Estimates from a network trained on simulations for known or invented materials (not simulated directly)

ML-DFT-HSE06 predicts that orthorhombic WAl<sub>6</sub>Ca<sub>4</sub>O<sub>16</sub> in Imm2 has a high-frequency dielectric constant of 2.9.

ML-DFT-HSE06 gives CdInPSeS in R3m a high-frequency dielectric constant of 7.5.

ML-DFT-r2SCAN predicts that rhombohedral HfIn<sub>2</sub>GeTe<sub>6</sub> in R3 has an electronic contribution to the dielectric constant from r2SCAN of 16.

ML-DFT-r2SCAN predicts that triclinic Bi<sub>14</sub>O<sub>24</sub>Se in P1 has a high-frequency dielectric constant of 5.1.

ML-r²SCAN and r²SCAN+rVV10 predicts that triclinic Y<sub>7</sub>Bi<sub>7</sub>AsRhSe<sub>22</sub> in P-1 has a high-frequency dielectric constant of 11.

ML-DFT-HSE06 predicts that orthorhombic Pb<sub>3</sub>Sc<sub>6</sub>Rb<sub>2</sub>Cs<sub>6</sub>S<sub>9</sub>O<sub>10</sub> in Cmcm has a high-frequency dielectric constant of 4.3.

ML-DFT-HSE06 gives tetragonal Na<sub>2</sub>FrSbS<sub>4</sub> in I-42m a high-frequency dielectric constant of 3.7.

ML-r²SCAN and r²SCAN+rVV10 predicts that monoclinic PbCsSb in P2<sub>1</sub>/m has a high-frequency dielectric constant of 11.

ML-DFT-HSE06 predicts that monoclinic FeLaSr<sub>2</sub>O<sub>6</sub> in P2<sub>1</sub>/c has a high-frequency dielectric constant of 5.3.

ML-DFT-HSE06 predicts that rhombohedral Sn<sub>2</sub>TlRbBr<sub>6</sub> in R3c has a high-frequency dielectric constant of 4.3.

ML-DFT-HSE06 predicts that orthorhombic La<sub>2</sub>S<sub>3</sub>O<sub>12</sub> in Amm2 has a high-frequency dielectric constant of 2.5.

ML-HSE06, on the structure from r²SCAN predicts that orthorhombic GaFeMgO<sub>4</sub> in Imma has a high-frequency dielectric constant of 3.9.

ML-DFT-r2SCAN predicts that tetragonal MgSe (magnesium selenide) in P4<sub>2</sub>/mnm has an electronic contribution to the dielectric constant from r2SCAN of 4.0.

ML-r²SCAN+U and HSE06 predicts that monoclinic BaMnS<sub>2</sub>O<sub>8</sub> in C2/m has a high-frequency dielectric constant of 2.5.

ML-DFT-HSE06 predicts that hexagonal Cr<sub>2</sub>V<sub>5</sub>Ta<sub>3</sub>Sc<sub>4</sub>O<sub>24</sub> in P6<sub>3</sub>/mmc has a high-frequency dielectric constant of 5.2.

ML-DFT-r2SCAN gives CsNa3CuMoO8 in P21/c an electronic contribution to the dielectric constant from r2SCAN of 3.2.